We used a machine-learned model to estimate what the named method would give for every value below; these are not calculations or measurements. Some random noise has been added.

Checked the ML-HSE06 hybrid DFT Eb for neutral defects (positive = bound) for Si-site Be paired with a S interstitial defect in 4H-SiC and got 3.91 eV.
With ML-HSE06 hybrid DFT, the pair binding energy (neutral charge states, negative if unbound) for an extra Zr atom on the monolayer trapped at the Mo vacancy in ML MoTe2 is 4.2 eV.
Here the binding energy for neutral defects (positive if bound) for Se on O's site next to interstitial Zn in rutile GeO2 (P42/mnm) is given by ML-HSE06 hybrid DFT as 0.1 eV.
What does ML-HSE06 hybrid DFT give for the association energy (positive if bound) for neutral defects of interstitial Li adjacent to interstitial Ta in tungstenite (WS$_{2}$) (P6$_{3}$/mmc)? 0.5 eV.
Turning to Ge_Si-Pdᵢ in zinc-blende silicon carbide, the ML-HSE06 hybrid DFT binding energy (positive if they attract) (between neutral defects) amounts to about 0.5 eV.
Note that the ML-HSE06 hybrid DFT binding energy for neutral pair from neutral constituents (energy released on pairing) for the Au_Si–Ta_Hf pair in hafnon (HfSiO4) is 4.9 eV.
Estimated binding energy of the complex for neutral pair from neutral constituents (> 0 is attractive) for a P-for-Al substitution neighboring an Al monovacancy in θ-Al2O3 (C2/m, monoclinic) (ML-HSE06 hybrid DFT): about 6.4 eV.
ML-HSE06 hybrid DFT | the Si–Cr complex (Si_Zn–Crᵢ) in zinc blende ZnS (F4̄3m) | binding energy (positive if they attract) (between neutral defects) | 1.8 eV
The ML-HSE06 hybrid DFT number for the binding energy (neutral defects, energy cost of separating the pair) of the Sb_S–La_W pair in tungstenite (WS2) (No. 194) is 0.3 eV.
The pairing energy for neutral pair from neutral constituents (> 0 is attractive) for a vacancy of Si next to Re on Si's site in 3C-SiC (F-43m), according to ML-HSE06 hybrid DFT, is about 2.10 eV.
The value we adopt for the ML-HSE06 hybrid DFT binding energy (positive if they attract) (between neutral defects) of the As_{Hf}–Niᵢ pair in orthorhombic hafnium oxide (Pca2₁) is 2.6 eV.
